Neural-network predictions (not simulated directly).

compound & symmetry & system & theory & remark & result \\
\hline
SrSc2 & I4/mmm & (112) surface & ML-r²SCAN & - & surface energy per unit area 0.68 J m-2 \\
MnRuTaZr & Fm$\bar{3}$m, cubic & - & ML-r²SCAN & - & bulk modulus B 225 GPa \\
PrRhSSe$_{2}$ & Cmcm, orthorhombic & - & ML-G0W0 with spin-orbit coupling & 4f levels left out & estimated band gap 0.67 eV \\
monolayer MoSe2 on Nb2CS2 & - & - & ML-r2SCAN+rVV10 with HSE06 band edges & this method failed a lab check & Schottky barrier to the conduction band 1.64 eV \\
InLu$_{3}$Se$_{6}$ (0001) surface & R3m, rhombohedral & - & ML-r2SCAN+rVV10 & - & surface energy per unit area 0.16 J m-2 \\
Ba$_{3}$LiO$_{6}$Ta & R$\bar{3}$c, rhombohedral & - & ML-r²SCAN & - & modulus of rigidity 39.7 GPa \\
CoFe$_{2}$Mn$_{3}$Pd$_{6}$ & Cmcm, orthorhombic & - & ML-r²SCAN & - & bulk modulus B 158 GPa \\
GaMnScSe$_{4}$ (1 0 0) surface & Pnma, orthorhombic & - & ML-r²SCAN & - & VBM depth below vacuum 5.94 eV \\
HgSn7(SeCN)8F8 & Cm & - & ML-evGW0 & - & estimated band gap 3.62 eV \\
Ge$_{3}$SiSn$_{2}$ (0 0 1) surface & Imm2, orthorhombic & - & ML-r2SCAN+rVV10 & - & surface energy per unit area 1.02 J m-2 \\
Ir$_{3}$Mg$_{2}$Se$_{6}$ & R$\bar{3}$, rhombohedral & - & ML-r²SCAN & - & modulus of rigidity 42.0 GPa \\
BO$_{5}$V$_{3}$ & Pbam, orthorhombic & - & ML-r2SCAN+U & - & effective mass (holes) 5.8 m_e \\
Mg$_{8}$SSe$_{3}$Zn$_{3}$ & R$\bar{3}$m, rhombohedral & - & ML-HSE06 & - & estimated band gap 0.00 eV \\
GaO$_{14}$P$_{2}$Pa$_{3}$ & R$\bar{3}$m, rhombohedral & - & ML-r²SCAN & - & optical dielectric constant calculated with r2SCAN 3.46 \\
a-Si$_{0.21}$C$_{0.19}$N$_{0.23}$H$_{0.37}$ (mass density 2.621 g cm⁻³) & - & - & ML-r²SCAN & a learned potential made the glass & total dielectric constant (electronic + ionic) 7.24 \\
BaCu2GeSe4 & P3121 & Fe on Cu's site, in the growth that favours it most & ML-r2SCAN+rVV10 with HSE06 band edges & further charges may be stable & formation energy with the Fermi level at midgap 0.63 eV \\
BaO$_{16}$Ra$_{3}$ & I222, orthorhombic & - & ML-r²SCAN & - & effective mass (holes) 7.4 m_e \\
Al$_{7}$Te$_{10}$ & R32, rhombohedral & - & ML-r2SCAN+rVV10 & - & estimated band gap 1.85 eV \\
Mo$_{2}$NiPt$_{6}$ & I$\bar{4}$2m, tetragonal & - & ML-r²SCAN & - & bulk modulus B 276 GPa \\
a-SiO$_{2}$-SrO-Al$_{2}$O$_{3}$-CaO (molar ratio 60.2:18.3:7.5:14) & - & - & ML-r2SCAN+rVV10 & a learned potential made the glass & energy of formation -3.16 eV per atom \\
Ge$_{0.75}$Si$_{0.25}$/Si$_{0.0625}$Ge$_{0.90625}$Sn$_{0.03125}$ heterostructure, coherently strained to (001)-oriented Si$_{0.8125}$Ge$_{0.1875}$ & - & - & ML-HSE06 + SOC & this method failed a lab check & valence-band edge of Si$_{0.25}$Ge$_{0.75}$ above that of Si$_{0.0625}$Ge$_{0.90625}$Sn$_{0.03125}$ -0.27 eV \\
ClHO$_{7}$Rb$_{2}$Ru$_{2}$ & P2$_{1}$/m, monoclinic & - & ML-r2SCAN+rVV10 & - & conduction-band effective mass 17.2 m_e \\
ZrNbOs2 & P21212 & (101) surface & ML-r²SCAN & - & surface energy per unit area 2.44 J m-2 \\
Br$_{6}$CdInRb & P2/c, monoclinic & - & ML-r2SCAN+rVV10 & - & bulk modulus B 17.2 GPa \\
CsHO$_{3}$Se & P$\bar{1}$, triclinic & - & ML-r²SCAN & - & effective mass (holes) 5.8 m_e \\
AuSr$_{2}$ & I4/mmm, tetragonal & Au_Sr + Sr_Au antisite pair, charge: 0 & ML-r²SCAN & - & formation energy of a pair of neighbouring anti-site defects 2.55 eV \\
Hf-terminated orthorhombic perovskite-type SrHfO$_{3}$ (101)–TiN (001) interface & - & - & ML-r2SCAN+rVV10 with HSE06 band edges & - & Schottky barrier to the conduction band 1.62 eV \\
CaCuO$_{4}$Rh & C2/c, monoclinic & - & ML-HSE06 & - & electronic contribution to the dielectric constant 7.15 \\
Au$_{2}$BiF$_{8}$Sr (0 1 2) surface & P$\bar{1}$, triclinic & - & ML-r²SCAN & - & electron work function 5.95 eV \\
Zr & P6$_{3}$/mmc, hexagonal & dilute Ti impurity & ML-r²SCAN & - & E$_{sol}$ relative to the pure solute element 0.26 eV \\
Ru$_{2}$ScTa & Pmma, orthorhombic & - & ML-r²SCAN & - & free-carrier plasma frequency 3.82 eV \\
FeCo2Si3 & P212121 & - & ML-r²SCAN & - & modulus of rigidity 132 GPa \\